Predictions of a model fitted to DFT for possibly hypothetical materials

When BeO₂PSb (Cc, #9) is calculated with ML-HSE06, the estimated bandgap is 1.26 eV.
When Ag₂F₄KTl (R3m, #160) is calculated with ML-DD-RSH-CAM with spin-orbit coupling, the estimated bandgap is 4.90 eV.
When CsHfZrN3 (P-3m1) is calculated with ML-HSE06, the estimated bandgap is 1.83 eV.
We ran ML-PBE0 on HfFe4W2O14 (Cmc21) and found that its estimated bandgap is 4.24 eV.